Surrogate-model predictions

BaTiO3(100) [P4mm] on top of NaBr(100) [Fm-3m]
functional: ML-predicted r²SCAN+rVV10
work of separation: 1 J/m²

Ti2GaC(0001) [P63/mmc] on top of TbMg(110) [Pm-3m]
functional: ML-predicted r²SCAN+rVV10
work of separation: 2.8 J/m²

Im-3m W(110) on Cmcm YGe3(001)
functional: ML-predicted r²SCAN+rVV10
work of separation: 3.5 J/m²

Hf3Si2(110) [P4/mbm] on top of Mo5Ge3(101) [I4/mcm]
functional: ML-predicted r²SCAN+rVV10
work of separation: 4.5 J/m²

Li(111) [Im-3m] on top of HfB2(0001) [P6/mmm]
functional: ML-predicted r²SCAN+rVV10
work of separation: 3.8 J/m²

GaAs(110) [F-43m] on top of NdPdBi(110) [F-43m]
functional: ML-predicted r²SCAN+rVV10
work of separation: 1.1 J/m²

Mo(110) [Im-3m] on top of Pd3Te2(021) [Cmcm]
functional: ML-predicted r²SCAN+rVV10
work of separation: 3.3 J/m²

P-3m1 Nd2O2Se(01-11) on Pm-3m TlCl(100)
functional: ML-predicted r²SCAN+rVV10
work of separation: 0.3 J/m²

SrN2O6(100) [Pa-3] on top of Na2HgO2(001) [I4/mmm]
functional: ML-predicted r²SCAN+rVV10
work of separation: 0.3 J/m²

PtSe2(0001) [P-3m1] on top of K(110) [Im-3m]
functional: ML-predicted r²SCAN+rVV10
work of separation: 0.9 J/m²

V6Si5(011) [Ibam] on top of TlBiS2(01-12) [R-3m]
functional: ML-predicted r²SCAN+rVV10
remark: this method failed a lab check: work of separation
work of separation: 1.7 J/m²

K(100) [Im-3m] on top of CoPt(101) [P4/mmm]
functional: ML-predicted r²SCAN+rVV10
work of separation: 1.5 J/m²